# Neural-network predictions for possibly hypothetical materials (not simulated directly)

Task: estimate the ML-HSE result for the (110) surface of Sr2TeO3 (space group Immm) (from the bulk band edges).
Answer: valence band maximum below the vacuum level 4.22 eV

Task: estimate the ML-HSE result for the (001) surface of Na2CO3 (space group C2/m) (from the bulk band edges).
Answer: valence band maximum below the vacuum level 4.83 eV

Task: estimate the ML-HSE result for the (100) surface plane of nickel(II) pyrovanadate (Ni2V2O7) (space group P21/c, no. 14) (from the bulk band edges).
Answer: valence band maximum below the vacuum level 9.30 eV

Task: estimate the ML-r²SCAN result for the (010) surface plane of Cu2VO3(PO4) (space group Cm, no. 8) (from the bulk band edges).
Answer: valence band maximum below the vacuum level 7.53 eV

Task: estimate the ML-HSE result for PtGe2Te2N2(11-26) surface (space group R-3, no. 148) (from the bulk band edges).
Answer: valence band maximum below the vacuum level 5.17 eV

Q: What does ML-HSE give for Be2P3F(11-1) surface (space group C2/c, no. 15) (from the bulk band edges)?
A: The valence band maximum below the vacuum level is 5.96 eV.

Q: What does ML-r2SCAN+U give for the (001) surface of KTl3Cu4O4 (space group C2) (from the bulk band edges)?
A: The valence band maximum below the vacuum level is 3.77 eV.

Q: What does ML-HSE give for C6H6Cl2KNO3S(11-3) surface (space group P21/c, no. 14) (from the bulk band edges)?
A: The valence band maximum below the vacuum level is 6.59 eV.

Q: What does ML-r²SCAN give for the (010) surface of TcAlGe (space group Cmcm) (from the bulk band edges)?
A: The valence band maximum below the vacuum level is 4.36 eV.

Task: estimate the ML-HSE result for Cd3MgTe4(102) surface (space group I-42m, no. 121) (from the bulk band edges).
Answer: valence band maximum below the vacuum level 5.94 eV

Task: estimate the ML-r2SCAN+U result for CuMn(SeO4)2(010) surface (space group C2/m, no. 12) (from the bulk band edges).
Answer: valence band maximum below the vacuum level 7.50 eV

Q: What does ML-HSE give for Ca6Bi2S9(001) surface (space group C2/c, no. 15) (from the bulk band edges)?
A: The valence band maximum below the vacuum level is 5.18 eV.

Task: estimate the ML-HSE result for Mg2FeAl3O8(10-17) surface (space group R-3m, no. 166) (from the bulk band edges).
Answer: valence band maximum below the vacuum level 7.19 eV

Q: What does ML-HSE give for Gd3BiSnS7(10-10) surface (space group P63, no. 173) (from the bulk band edges)?
A: The valence band maximum below the vacuum level is 5.16 eV.

Q: What does ML-HSE give for Pb2VOF6(11-1) surface (space group C2/c, no. 15) (from the bulk band edges)?
A: The valence band maximum below the vacuum level is 7.24 eV.

Task: estimate the ML-HSE result for GeGaNbO6(110) surface (space group P42nm, no. 102) (from the bulk band edges).
Answer: valence band maximum below the vacuum level 8.74 eV

Task: estimate the ML-HSE result for the (102) surface plane of dysprosium orthogallate (DyGaO3) (space group Pnma, no. 62) (from the bulk band edges) (remark: 4f levels left out).
Answer: valence band maximum below the vacuum level 7.91 eV

Task: estimate the ML-HSE result for Mg2VO4(110) surface (space group I41/amd, no. 141) (from the bulk band edges).
Answer: valence band maximum below the vacuum level 5.71 eV

Q: What does ML-HSE give for the (001) surface of Ti2Nb2Co6O19 (space group P-1) (from the bulk band edges)?
A: The valence band maximum below the vacuum level is 7.97 eV.

Task: estimate the ML-HSE result for the (001) surface plane of Cs3TaO3(O2) (space group Cm, no. 8) (from the bulk band edges).
Answer: valence band maximum below the vacuum level 4.42 eV

Q: What does ML-HSE give for PbAu8O3(SeO3)7(100) surface (space group P1, no. 1) (from the bulk band edges)?
A: The valence band maximum below the vacuum level is 6.94 eV.

Q: What does ML-HSE give for Ba2Na3Sr6AuO12(010) surface (space group Cmcm, no. 63) (from the bulk band edges)?
A: The valence band maximum below the vacuum level is 3.93 eV.

Task: estimate the ML-r2SCAN+rVV10 result for the (100) surface plane of tin(II) selenide (SnSe) (space group P212121, no. 19) (from the bulk band edges).
Answer: valence band maximum below the vacuum level 4.87 eV

Q: What does ML-r2SCAN+U give for the (010) surface of SrSnV2O5 (space group P21/c) (from the bulk band edges)?
A: The valence band maximum below the vacuum level is 3.87 eV.